Machine-learning estimates, not calculations

{"compound": "Bi12GeO20(100) [I23]/Sr3BiN(100) [Pm-3m] interface", "method": "ML-r²SCAN+rVV10", "work of separation [J/m²]": 1.4}